Estimates, from a fitted model

Columns: ML-estimated characteristic Debye temperature [K]; ML-estimated formation enthalpy [eV/atom]; ML-estimated melting point [kelvins]; ML-estimated thermal conductivity κ [W/mK]
Bi2N = 155, 0.34, 732, 7.8
Pd2Y2Se7 = 226, -1.1, 1298, 2.82
CdSrCe4 = 143, -0.12, 878, 3.42
AlCr2Pd = 373, -0.31, 1689, 14.7
chalcopyrite MgGeP2 = 397, -0.41, 1321, 21.3
MnSiIr (F-43m) = 352, -0.56, 1702, 10.3
Ag4Ba2As3 = 200, -0.58, 1301, 1.43
Zr(TeO3)2 (P21/c) = 264, -2.0, 1285, 1.94